Approximate values from a learned model for materials that may not exist

- MgTi2Se2(PSe4)2 (Fddd, #70): ML-r2SCAN with spin–orbit coupling conduction band spin splitting parameter αc 0.0000 eV Å